Estimated by a model fitted to DFT

1. Nb (110)/In2O3 (01−12) (corundum structure): estimated r2SCAN+rVV10 (remark: this method failed a lab check: a work of adhesion's change between two substrates) work of separation 3.4 J/m²
2. Cmcm TiSi2(010) on P-3m1 MgI2(0001): estimated r2SCAN+rVV10 (remark: this method failed a lab check: work of separation) work of separation 0.5 J/m²
3. HoHg (110) grown on Cr5B3 (001): estimated r2SCAN+rVV10 work of separation 3.5 J/m²
4. LaRh (010) grown on KInTe2 (211): estimated r2SCAN+rVV10 (remark: this method failed a lab check: work of separation) work of separation 1 J/m²
5. P-6m2 WC(10-10) on Pbca PdSe2(001): estimated r2SCAN+rVV10 (remark: this method failed a lab check: work of separation) work of separation 1 J/m²
6. Rh2P (111) grown on K (110): estimated r2SCAN+rVV10 work of separation 1.1 J/m²
7. MgPSe3 (0001) grown on KNO3 (11-20): estimated r2SCAN+rVV10 work of separation 0.2 J/m²
8. FeB (110) grown on PbS (100): estimated r2SCAN+rVV10 (remark: this method failed a lab check: work of separation) work of separation 1.2 J/m²
9. NbPd3 (001) grown on TiTe2 (0001): estimated r2SCAN+rVV10 work of separation 1.7 J/m²
10. Nb5Se4 (110) grown on MnPd (110): estimated r2SCAN+rVV10 work of separation 1.8 J/m²
11. CoSi2 (110) grown on Nb2GaC (10-10): estimated r2SCAN+rVV10 work of separation 2.2 J/m²
12. PtCoO2 (01-12) grown on Pd2B (010): estimated r2SCAN+rVV10 work of separation 1.7 J/m²
13. HfRu (111) grown on PdSb2 (111): estimated r2SCAN+rVV10 work of separation 3.9 J/m²
14. Bi4Se3 (0001) grown on ZrIr3 (111): estimated r2SCAN+rVV10 work of separation 2.2 J/m²
15. BaGeF6 (10-10) grown on hexagonal CdSe (11-20): estimated r2SCAN+rVV10 work of separation 0.3 J/m²
16. Ir (111)/BeO (11−20) (wurtzite structure): estimated r2SCAN+rVV10 (remark: this method failed a lab check: a work of adhesion's change between two substrates) work of separation 0.8 J/m²
17. In (101) grown on CuAlSe2 (101): estimated r2SCAN+rVV10 (remark: this method failed a lab check: work of separation) work of separation 0.7 J/m²
18. NaBr (110) grown on HfS3 (001): estimated r2SCAN+rVV10 work of separation 0.2 J/m²
19. Co2Si (001) grown on NbTe2 (20-1): estimated r2SCAN+rVV10 work of separation 1.3 J/m²
20. AgMg(110) on YTaO4(−111) (M′-fergusonite structure): estimated r2SCAN+rVV10 (remark: this method failed a lab check: a work of adhesion's change between two substrates) work of separation 0.8 J/m²
21. Pm-3m YZn(100) on Pm-3m TiRu(100): estimated r2SCAN+rVV10 work of separation 4.2 J/m²
22. CuS (0001) grown on Na3P (10-10): estimated r2SCAN+rVV10 (remark: this method failed a lab check: work of separation) work of separation 0.8 J/m²
23. Mg (0001) grown on Ni (111): estimated r2SCAN+rVV10 work of separation 2.9 J/m²
24. Al (100) grown on Pb2ZrTiO6 (110) [perovskite (100)]: estimated r2SCAN+rVV10 (remark: this method failed a lab check: work of separation) work of separation 1.5 J/m²